Estimates for ideal, clean interfaces

ML-estimated r²SCAN+rVV10 gives I41md NbAs(101) on Fd-3m Ge(111) (remark: this method failed a lab check: work of separation) a work per unit area to separate the interface into two free surfaces of 1.8 J/m².
ML-estimated r²SCAN+rVV10 gives the Mo3B2(110)/TaNi2(112) interface a work per unit area to separate the interface into two free surfaces of 5.6 J/m².